Ba2Sr2ThZrO10 in P2_1/m, #11 by ML-HSE06 hybrid DFT => estimated energy band gap 2.5 eV
C9H6F3GdOSe in P2_1, #4 by ML-r2SCAN+rVV10 => effective mass of electrons 8 m0
CsRe6BCl14 in Cmce, #64, neutral Cl monovacancy, Cl-rich by ML-r2SCAN+rVV10 => defect formation energy 3.2 eV
Hf solute in Al at 400 K by ML-r2SCAN meta-GGA => Gibbs energy of GB segregation -0.4 eV
beta-lanthanum disulphide, substitutional N impurity at the S site by ML-r2SCAN with HSE06 band edges (remark: further charges may be stable) => (0/+1) level relative to the valence band maximum 0.2 eV
a-Al2O3/crystalline Tc3Pt interface by ML-r2SCAN meta-GGA (remark: a learned potential made the glass; this method failed a lab check) => effective gate work function φm,eff 4.7 eV
copper diselenide/silicon(110) Schottky junction, with Sn segregated at the interface by ML-r2SCAN with HSE06 band edges (remark: this method failed a lab check) => electron injection barrier 0.4 eV
sodium strontium orthoborate (NaSrBO3) in P2_1/c, #14 by ML-r2SCAN meta-GGA => estimated energy band gap 4.5 eV
GaAs0.875Sb0.125/Al0.75Ga0.25As on GaAs(001) by ML-HSE06 + spin-orbit coupling (remark: this method failed a lab check) => conduction-band offset (Al0.75Ga0.25As minus GaAs0.875Sb0.125) 0.3 eV
Mg2W3Ru5 in R-3m, #166, neutral Ru monovacancy, Ru-rich by ML-r2SCAN meta-GGA => defect formation energy 2.1 eV
cobalt monosilicide (110) [P2_13]/zinc sulfide (10-10) [P6_3mc] stack by ML-r2SCAN+rVV10 with HSE06 band edges (remark: this method failed a lab check) => electron injection barrier 1.6 eV
amorphous Y–Sc–O (20 at.% Y, 20 at.% Sc and 60 at.% O) by ML-r2SCAN meta-GGA (remark: a learned potential made the glass) => DC dielectric constant 19
potassium(110) on SrO-terminated strontium titanate (001) by ML-r2SCAN+rVV10 (remark: this method failed a lab check) => interface separation energy 0.4 J/m2
Mn2GeAs4S10 in Pnma, #62 by ML-r2SCAN meta-GGA (remark: without LO-TO splitting) => highest-frequency Γ mode without LO–TO splitting 410 1/cm
Li4WO5 in C2/c, #15 by ML-r2SCAN meta-GGA (remark: without LO-TO splitting) => highest-frequency Γ mode without LO–TO splitting 838 1/cm
GeSi2O2 in P4_2/mnm, #136 by ML-DD-RSH-CAM with spin-orbit coupling => estimated energy band gap 2.3 eV
amorphous Ga49S51 by an ML model of a learned potential => mass density 3.6 g cm⁻³
amorphous As29Te54In17 by ML-r2SCAN+rVV10 (remark: a learned potential made the glass) => mass density 5.5 g cm⁻³
Gd2Ta2P2O13 in Fdd2, #43 by ML-r2SCANh => ε_inf 3.5
Pb8In15SbO40 in Cm, #8 by ML-HSE06 hybrid DFT => estimated energy band gap 0.6 eV
Na2MgZr2Se6 (22-1) surface in C2/m, #12 by ML-r2SCAN+rVV10 => valence band maximum below the vacuum level 5.6 eV
amorphous Hf49Zr27Ge14Co10 oxide by ML-r2SCAN+rVV10 (remark: a learned potential made the glass) => E 129 GPa
amorphous B34Fe50H16 at 2.401 g/cm³ by ML-r2SCAN+rVV10 (remark: a learned potential made the glass) => energy of formation 0.2 eV/atom
MgHgTe2 in Cmc21 by ML-r2SCAN meta-GGA (remark: without LO-TO splitting) => highest-frequency Γ mode without LO–TO splitting 253 1/cm
Ni4Zn3Sn in Pmmn, #59 by ML-r2SCAN meta-GGA => bare plasma frequency ωpl 5.4 eV
Cu2O(AsO4) in P2/c by ML-r2SCAN+U => enthalpy of formation -0.9 eV/atom
zinc(0001) on yttrium disilicate (111) by ML-r2SCAN+rVV10 (remark: this method failed a lab check) => interface separation energy 0.6 J/m2
Cs2Ti(IO3)6 in R-3, #148 by ML-r2SCAN meta-GGA => electronic part of the relative permittivity at the r²SCAN level 4.0
Ra2OsO5(OH) in Cm, #8 by ML-r2SCAN meta-GGA => effective mass of holes 9 m0
Ge/Si0.53125Ge0.46875 on MgS(001) by ML-HSE06 + spin-orbit coupling (remark: this method failed a lab check) => conduction-band offset (Si0.53125Ge0.46875 minus Ge) -0.2 eV
ZnBiPt in C2/m by ML-r2SCAN meta-GGA => ρ(300 K) 25 micro-ohm cm
Nb2CoSi2 (101) surface in C2/m, #12 by ML-r2SCAN+rVV10 => work function φ 4.5 eV